K8Ge3O8 (space group C2/m) by ML-r2SCAN+U → E_f -1.75 eV atom⁻¹